Surrogate-model predictions

| Crystal | Functional | Remark | Work of separation [J/m²] |
|---|---|---|---|
| rhombohedral Ba2NF(01-12) covered by orthorhombic Cs2Se3(110) | estimated r2SCAN+rVV10 | - | 0.46 |
| tetragonal CuAl2(110) covered by L12 ScRh3(111) | estimated r2SCAN+rVV10 | - | 4.42 |
| film of Re(0001) on ZrO2(101) (tetragonal zirconia type) | estimated r2SCAN+rVV10 | this method failed a lab check: a work of adhesion's change between two substrates | 1.61 |
| cubic HfC(100) covered by hexagonal Hf2S(10-12) | estimated r2SCAN+rVV10 | - | 3.21 |